| Compound | Functional | Interface energy [J m-2] |
|---|---|---|
| Ni$_3$B/Si(110) interface | ML-r²SCAN | -0.09 |
| ScAg$_4$/GaAs(100) interface | ML-r²SCAN | 0.26 |
| Pd$_2$B/InGaAs$_2$(001) interface | ML-r²SCAN | 0.57 |
| TiPt$_8$/AlN(10-10) interface | ML-r²SCAN | 1.82 |
| Gd$_3$Si$_5$/InAlAs$_2$(110) interface | ML-r²SCAN | -0.03 |
| CuS on c-BN(110) | ML-r²SCAN | 3.44 |
| VNi$_3$/GaN(0001) interface | ML-r²SCAN | 1.99 |
| W/α-Ga$_2$O$_3$(11-20) interface | ML-r²SCAN | -0.22 |
| PtGe2 on Ga2AsP(001) | ML-r²SCAN | 0.79 |
| LaIr$_2$/F-terminated diamond(111) interface | ML-r²SCAN | -4.42 |
| Ba/β-Ga$_2$O$_3$(100) interface | ML-r²SCAN | -4.15 |
| Pt$_3$Te$_4$/Si(110) interface | ML-r²SCAN | -0.02 |
| V$_3$Si/AlGaAs$_2$(110) interface | ML-r²SCAN | 1.10 |
| Mo$_3$Si/4H-SiC(000-1) interface | ML-r²SCAN | 2.21 |
| Sc3In on Si(001), with segregated S | ML-r²SCAN | -1.06 |
| VPd$_3$/GaP(110) interface | ML-r²SCAN | 0.26 |
| YGe on diamond(110) | ML-r²SCAN | 3.71 |
| Ca$_5$Au$_2$/CdZnTe$_2$(001) interface | ML-r²SCAN | -2.12 |
| YPd$_3$/Ga$_2$AsSb(001) interface | ML-r²SCAN | 0.16 |
| Hf$_2$Ga$_3$/AlSb(001) interface | ML-r²SCAN | 1.00 |
| Zr2Si on Ga2AsSb(001) | ML-r²SCAN | 0.20 |
| TiNi$_2$Ga/InAs(100) interface | ML-r²SCAN | 0.64 |
| TiRh3 on Si(110), with segregated Cl | ML-r²SCAN | -1.17 |
| Pd$_2$Ga/CdS(0001) interface | ML-r²SCAN | 0.92 |
| TaGe$_2$/diamond(100) interface | ML-r²SCAN | 4.29 |
| Ni$_4$B$_3$/In$_2$AsP(001) interface | ML-r²SCAN | 1.15 |
| HfRh on N-terminated diamond(001) | ML-r²SCAN | 1.55 |
| AuCu/diamond(100) interface | ML-r²SCAN | 4.56 |
| ErAs/AlGaN$_2$(000-1) interface | ML-r²SCAN | 1.62 |
| CoZn$_{13}$/AlGaSb$_2$(001) interface | ML-r²SCAN | 0.69 |
| Mo2B on ZnO(000-1) | ML-r²SCAN | 0.90 |
| Hf$_5$Ga$_3$/AlN(0001) interface | ML-r²SCAN | 1.89 |